ML-r2SCAN+rVV10 predicts that Fm-3m Co2FeAl(100) on Fd-3m B(111), fit 2 has an interfacial dipole of -1.40 eV. ML-r2SCAN meta-GGA predicts that Hf5ScN6 (space group C2/m) has an imaginary part of the dielectric constant due to interband transitions at 1.25 eV of 2.30. ML-r2SCAN+rVV10 with HSE06 band edges predicts that Fm-3m Co2FeAl(110) on R-3m CuGaO2(01-12) (remark: this method failed a lab check) has a barrier height Φ_Bp of 1.50 eV. ML-HSE06 hybrid DFT gives AgHoW2O8 (space group C2/c) a normal-incidence reflectance below the band gap of 0.126. ML-r2SCAN meta-GGA predicts that Pm4Cu4Te3Se3S2 (space group P212121) has a largest shear component of the piezoelectric strain tensor of 4.1 pC/N. ML-r2SCAN meta-GGA predicts that YLaIn4 (space group Fddd) has a figure of merit ρ_0λ of 20.2 ×10⁻¹⁶ Ω m². ML-r2SCAN meta-GGA gives Ca2Zn (space group P-6m2) a DOS at the Fermi level (SOC included) of 0.81 per eV per atom. ML-r2SCAN meta-GGA predicts that Ti2FeAl (space group I4/mmm) has a ρ × λ (best axis) of 15.1 ×10⁻¹⁶ Ω m².